Predictions of a model fitted to DFT for possibly hypothetical materials (not first-principles results)

crystal; symmetry; functional; workfunction [eV]
N2Y5 (510) surface; C2/c, monoclinic; ML-DFT-PBEsol; 3.08